Machine-learning estimates for known or invented materials (not simulated directly).

With ML-r2SCAN+rVV10, we obtain for trigonal CaCd2Sb2(10-11) on top of rock-salt MgO(100) (remark: this method failed a lab check) a work per unit area to separate the interface into two free surfaces of 0.50 J m-2.
Calculations on the Ta(110)/corundum-structured Ga2O3(0001) interface with ML-r2SCAN+rVV10 with HSE06 band edges yield a Schottky barrier height for electrons of 0.61 eV.